{"formula": "amorphous Sn59In33Se8 oxide", "xc": "ML-r2SCAN+rVV10", "remark": "a learned potential made the glass", "E [GPa]": 115}
{"formula": "amorphous Zn60In31Al9 oxide", "xc": "ML-r2SCAN+rVV10", "remark": "a learned potential made the glass", "E [GPa]": 100}